Estimated by a model fitted to DFT

crystal  symmetry  case  functional  remark  result
beta-gallium oxide  C2/m  arsenic substitutional on oxygen paired with a zinc substitutional on gallium  estimated DFT-HSE06  -  pairing energy (As_O^-1 + Zn_Ga^-1 ⇌ (As_O-Zn_Ga)^-2, positive means attraction) -0.39 eV
monoclinic zirconia  -  nitrogen substitutional on oxygen paired with the manganese interstitial  ML-estimated DFT-HSE06  shallow levels aren't counted  (+1/+2) defect level above the top of the valence band 2.45 eV
cubic boron arsenide  -  carbon substitutional on arsenic paired with the sodium interstitial  surrogate DFT-HSE06  -  pairing energy (C_As^-1 + Na_i^+1 ⇌ (C_As-Na_i)^0, positive means attraction) 0.67 eV
calcium fluoride  Fm-3m  nitrogen interstitial migration, fluorite-type, +3 charge state  ML-estimated DFT-HSE06  -  migration barrier 1.09 eV
2H-tungsten diselenide  P6_3/mmc  molybdenum substitutional on tungsten paired with a zinc substitutional on tungsten  ML-DFT-HSE06  -  pairing energy (Mo_W^0 + Zn_W^-2 ⇌ (Mo_W-Zn_W)^-2, positive means attraction) -0.09 eV
zinc oxide  -  fluorine substitutional on oxygen paired with a tantalum substitutional on zinc  ML-estimated DFT-HSE06  shallow levels aren't counted  (+2/+3) defect level above the top of the valence band 1.68 eV
aluminum nitride  -  yttrium substitutional on aluminum paired with the nickel interstitial  ML-DFT-HSE06  shallow levels aren't counted  (−1/0) defect level above the top of the valence band 5.34 eV
YF3  Pnma  W migration by the interstitial mechanism, orthorhombic, charge +1  ML-DFT-r2SCAN  -  migration barrier 1.55 eV
C-type yttrium oxide  -  phosphorus substitutional on oxygen paired with the potassium interstitial  ML-DFT-HSE06  shallow levels aren't counted  (+4/+6) defect level above the top of the valence band 1.55 eV
2H-tungsten disulfide  P6_3/mmc  strontium substitutional on tungsten paired with the nitrogen interstitial  ML-estimated DFT-HSE06  shallow levels aren't counted  (−1/0) defect level above the top of the valence band 0.38 eV
rutile tin dioxide  -  beryllium substitutional on tin paired with a magnesium substitutional on tin  ML-DFT-HSE06  shallow levels aren't counted  (−3/−2) defect level above the top of the valence band 2.16 eV
rutile (titanium dioxide)  -  silicon substitutional on titanium paired with the nitrogen interstitial  surrogate DFT-HSE06  shallow levels aren't counted  (0/+1) defect level above the top of the valence band 1.94 eV
silica  P3_221  vanadium interstitial migration, α-quartz, neutral  ML-DFT-r2SCAN  -  migration barrier 0.81 eV
rutile GeO2  P42/mnm  Ca on Ge's site next to a vacancy of Ge  ML-estimated DFT-HSE06  -  pairing energy (Ca_Ge^-2 + V_Ge^-2 ⇌ (Ca_Ge-V_Ge)^-4, positive means attraction) 0.13 eV
zinc telluride  -  chlorine substitutional on tellurium paired with the hydrogen interstitial  estimated DFT-HSE06  shallow levels aren't counted  (−2/0) defect level above the top of the valence band 2.18 eV
wurtzite GaN  P63mc  Sn on Ga's site next to interstitial Na  ML-estimated DFT-HSE06  -  pairing energy (Sn_Ga^+1 + Na_i^+1 + 2 e⁻ ⇌ (Sn_Ga-Na_i)^0, positive means attraction) -0.21 eV